Surrogate-model predictions

cubic TaN(100) deposited on cubic LiCl(100) by ML-estimated r2SCAN+rVV10 (remark: this method failed a lab check: work of separation) -> work of separation (WoS) 0.7 J/m2
Pm-3m PrMg(110) on Pbam Ru5Si3(110) by ML-estimated r2SCAN+rVV10 -> work of separation (WoS) 3.7 J/m2